# A fitted model's guesses for materials that may not exist (not simulated directly)

[ML-r2SCAN+rVV10] SrMgInGaTe5 (P-1, no. 2): elastic constant C44 = 14 GPa
[ML-DFT-r2SCAN] TiHf2Mn3 (P-6, no. 174): elastic constant C44 = 63 GPa
[ML-DFT-r2SCAN] YSc2Au4P4 (Immm, no. 71): elastic constant C44 = 34 GPa
[ML-DFT-r2SCAN] NbZn2P12 (C2/c, no. 15): elastic constant C44 = 49 GPa
[ML-r2SCAN+rVV10] Cs3AsSe3 (P213, no. 198): elastic constant C44 = 5 GPa
[ML-DFT-r2SCAN] Hf2TiPtN (P4/mmm, no. 123): elastic constant C44 = 91 GPa
[ML-DFT-r2SCAN] Zr2Ti4Nb3AlSn2 (Amm2, no. 38): elastic constant C44 = 55 GPa
[ML-DFT-r2SCAN] DyGa3Ni8 (P3m1, no. 156): elastic constant C44 = 53 GPa
[ML-DFT-r2SCAN] La3Fe2Ni7Ru3 (Cmmm, no. 65): elastic constant C44 = 47 GPa
[ML-r2SCAN+rVV10] Bi2Si2O5(OH)4 (Cc): elastic constant C44 = 29 GPa
[ML-DFT-r2SCAN] sodium yttrium oxide (P21/c, no. 14): elastic constant C44 = 52 GPa
[ML-DFT-r2SCAN] ZnZrBi (P4/nmm, no. 129): elastic constant C44 = 39 GPa
[ML-DFT-r2SCAN] BaPdAuSi2 (P4/nmm): elastic constant C44 = 53 GPa
[ML-DFT-r2SCAN] HfLa2 (P63/mmc, no. 194): elastic constant C44 = 22 GPa
[ML-DFT-r2SCAN] Ti4CoPd3 (P4/mmm, no. 123): elastic constant C44 = 75 GPa
[ML-DFT-r2SCAN] Y2Al3Zn3Pd2 (Amm2, no. 38): elastic constant C44 = 48 GPa
[ML-DFT-r2SCAN] Ba5Ag2Bi (I4/mcm, no. 140): elastic constant C44 = 10 GPa
[ML-DFT-r2SCAN] Ti4AgOs5 (P4/mmm, no. 123): elastic constant C44 = 97 GPa
[ML-r2SCAN+rVV10] PdSiS4 (C2/m, no. 12): elastic constant C44 = 56 GPa
[ML-DFT-r2SCAN] YRhAl (Pnma, no. 62): elastic constant C44 = 54 GPa
[ML-DFT-r2SCAN] Mg4Sc3Cr9S16 (Imma, no. 74): elastic constant C44 = 41 GPa
[ML-r2SCAN+rVV10] V3Sb4(N2H4)2(OH)2Se8 (P-1, no. 2): elastic constant C44 = 15 GPa
[ML-DFT-r2SCAN] V5Si3GeC9 (C2/c, no. 15): elastic constant C44 = 174 GPa
[ML-DFT-r2SCAN] Mn2SiF8 (C2/m, no. 12): elastic constant C44 = 27 GPa
[ML-DFT-r2SCAN] Sr4AuPr3 (I4/mmm, no. 139): elastic constant C44 = 13 GPa
[ML-DFT-r2SCAN] Rb3Ba2Ag7Sn6Ge (P-4m2, no. 115): elastic constant C44 = 14 GPa
[ML-DFT-r2SCAN] BaAu2Zn2 (P4/nmm, no. 129): elastic constant C44 = 19 GPa
[ML-DFT-r2SCAN] SrCoPdGe2 (I-4m2, no. 119): elastic constant C44 = 56 GPa
[ML-r2SCAN+U] Ca4V2Ge2S9O3 (P21/c): elastic constant C44 = 25 GPa
[ML-r2SCAN+U] CaNiVO(PO4)2 (Pnma, no. 62): elastic constant C44 = 55 GPa
[ML-DFT-r2SCAN] MgZnGa (Pnma): elastic constant C44 = 33 GPa
[ML-r2SCAN+U] KV(SeO4)2 (P-3, no. 147): elastic constant C44 = 23 GPa